Task: estimate the ML-r²SCAN+rVV10 result for monoclinic KTbSiS4 (P2_1, monoclinic).
Answer: phonon free energy at 200 K 21.0 meV/atom

Q: What does ML-r2SCAN give for rhombohedral Sr6Ru2ON6 (R-3, rhombohedral)?
A: The phonon free energy at 200 K is 27.7 meV/atom.

Q: What does ML-r2SCAN give for orthorhombic SrGa2Se4 (strontium selenogallate) (Cccm, orthorhombic)?
A: The phonon free energy at 200 K is -1.9 meV/atom.

Q: What does ML-r²SCAN+U give for monoclinic LiMn(SO4)(OH) (lithium manganese hydroxysulfate) (P2_1/c, monoclinic)?
A: The phonon free energy at 200 K is 102.6 meV/atom.

Q: What does ML-r²SCAN+U give for monoclinic Ca2CoTiO6 (P2_1/c, monoclinic)?
A: The phonon free energy at 200 K is 58.4 meV/atom.

Q: What does ML-r²SCAN+U give for triclinic MnFeCu2O4 (P1, triclinic)?
A: The phonon free energy at 200 K is 42.6 meV/atom.

Task: estimate the ML-r²SCAN+rVV10 result for monoclinic CuZn(OH)3Br (P2_1/m, monoclinic).
Answer: phonon free energy at 200 K 128.8 meV/atom

Task: estimate the ML-r²SCAN+U result for monoclinic Ba3CrSi2O9 (C2/m, monoclinic).
Answer: phonon free energy at 200 K 58.2 meV/atom

Task: estimate the ML-r2SCAN result for rhombohedral VZn2ScO6 (R3, rhombohedral).
Answer: phonon free energy at 200 K 54.2 meV/atom

Task: estimate the ML-r2SCAN result for CaMg2(AsO4)2 (P-1).
Answer: phonon free energy at 200 K 65.6 meV/atom

Task: estimate the ML-r2SCAN result for rhombohedral AuScB2 (R-3m, rhombohedral).
Answer: phonon free energy at 200 K 55.3 meV/atom

Q: What does ML-r2SCAN give for rhombohedral PbHfS3 (R3c, rhombohedral)?
A: The phonon free energy at 200 K is 1.8 meV/atom.

Task: estimate the ML-r²SCAN+rVV10 result for monoclinic Be2NbS6 (C2/m, monoclinic).
Answer: phonon free energy at 200 K 41.5 meV/atom

Q: What does ML-r2SCAN give for monoclinic CsClO3 (caesium chlorate) (P2_1/m, monoclinic)?
A: The phonon free energy at 200 K is 35.7 meV/atom.

Q: What does ML-r²SCAN+U give for Mg4PO5 (I4/m)?
A: The phonon free energy at 200 K is 65.9 meV/atom.

Task: estimate the ML-r²SCAN+rVV10 result for tetragonal K4TiTe4 (P4_2/nmc, tetragonal).
Answer: phonon free energy at 200 K -22.6 meV/atom

Task: estimate the ML-r2SCAN result for orthorhombic HoNb11Sn8Os2 (Pnma, orthorhombic).
Answer: phonon free energy at 200 K 3.6 meV/atom

Q: What does ML-r2SCAN give for orthorhombic Zn2GeN2 (Cmce, orthorhombic)?
A: The phonon free energy at 200 K is 41.0 meV/atom.

Task: estimate the ML-r²SCAN+rVV10 result for monoclinic Cr2TiS6 (C2/m, monoclinic).
Answer: phonon free energy at 200 K 28.0 meV/atom

Task: estimate the ML-r²SCAN+rVV10 result for monoclinic RbBiS2 (P2_1/c, monoclinic).
Answer: phonon free energy at 200 K -12.0 meV/atom

Q: What does ML-r2SCAN give for monoclinic Ba9Li2Al9Si7Pd5 (P2/m, monoclinic)?
A: The phonon free energy at 200 K is 5.4 meV/atom.

Task: estimate the ML-r²SCAN+U result for rhombohedral Ca3TeO6 (tricalcium tellurate) (R3, rhombohedral).
Answer: phonon free energy at 200 K 55.8 meV/atom

Task: estimate the ML-r²SCAN+U result for monoclinic MgNi2(PO4)2 (P2_1/c, monoclinic).
Answer: phonon free energy at 200 K 82.7 meV/atom

Q: What does ML-r²SCAN+rVV10 give for P2MnS4 (R-3m)?
A: The phonon free energy at 200 K is 28.7 meV/atom.